Estimates for ideal, clean interfaces

crystal	functional	remark	work of separation (WoS) [J/m²]
Im-3m Na(110) on Pm-3m YPt3(110)	ML-r2SCAN+rVV10	-	2.23
MgI₂ (0001) with a tetragonal MoO₂ (101) overlayer	ML-r2SCAN+rVV10	this method failed a lab check: work of separation	0.31